Estimates, from a fitted model

<!-- scandium(III) bromide ML-estimated high-frequency relative permittivity: 3.81 -->